# Values estimated by a neural network (not first-principles results)

Compound & Symmetry & Theory & Result \\
\hline
DyPt₄As₃ & P4/mmm, No. 123 & ML-r2SCAN meta-GGA & elastic constant (C13) 123 GPa \\
Zn$_2$PbAt$_2$ & #166 & ML-r2SCAN+rVV10 & density 7.2 g/cm³ \\